- CePd2Al3 (space group Pbcm, #57): ML-r2SCAN predicted band gap 0.00 eV
- Ga8Nb7PO32 (space group C2/m): ML-r²SCANh predicted band gap 4.46 eV
- MnRu3 (space group I4/mmm, #139): ML-r2SCAN predicted band gap 0.00 eV
- Ba3La4Ag2 (space group C2/m, #12): ML-r2SCAN predicted band gap 0.00 eV
- TaTc2SbBr8Cl8O4 (space group Cm, #8): ML-r²SCAN+rVV10 predicted band gap 0.87 eV
- La2Cu3Al5 (space group Ibam): ML-r2SCAN predicted band gap 0.00 eV
- MnIr5 (space group Cmmm, #65): ML-r²SCAN+rVV10 predicted band gap 0.00 eV
- HfPd5As (space group P4/mmm, #123): ML-r2SCAN predicted band gap 0.00 eV
- TiTaB3 (space group Cmcm, #63): ML-r2SCAN predicted band gap 0.00 eV
- TaRhIn2 (space group Pmm2, #25): ML-r2SCAN predicted band gap 0.00 eV
- HfCr6P4 (space group P-6m2, #187): ML-r2SCAN predicted band gap 0.00 eV
- Li4O(OH)2 (space group I4/mmm, #139): ML-r2SCAN predicted band gap 4.65 eV